Estimates, from a fitted model

As1 Fe1 S6 Tb2 — ML-estimated highest phonon frequency: 381 cm⁻¹
Actually the ML-estimated band gap energy of Dy₀.₉₈Y₀.₀₂VO₃ is 2.75 eV.
Recall that the ML-estimated E_g of MoSe₁.₉S₀.₁ is 1.21 electron volts.
The ML-estimated Debye temperature of F5 Na2 Pr1 is close to 360 K.
Ba₀.₀₆Ca₄.₉₄P₃O₁₂F? ML-estimated thermal conductivity k is 1.70 W/(m K).
Per our discussion, Ag3 As2 O8 Sm1 has an ML-estimated thermal expansion coefficient of 12.3 ppm/K.
The ML-estimated ΔH_f associated with Cu1 H2 is 0.18 eV per atom.
For Ta0.02Ti1.98CS: ML-estimated shear modulus μ ≈ 137 GPa
The ML-estimated Young's modulus of Na₂S₀.₉Se₀.₁ has a value of 44.4 GPa.
Q: What is the ML-estimated band-gap energy of P1 S2 Sn1?
A: 1.73 eV.
"Si3 Ta1 (I4/mmm)","ML-estimated in-plane lattice constant","4.061 Å"
Caption: TbB2ClS4 unit cell. ML-estimated band-gap energy: 2.47 electron volts.
For EuFe₂As₁.₀₁Sb₀.₉₉: ML-estimated bulk modulus ≈ 40.9 GPa